- Mg2PbSe4 (101) surface (No. 121): ML-DFT (r2SCAN) ionization energy 6.07 eV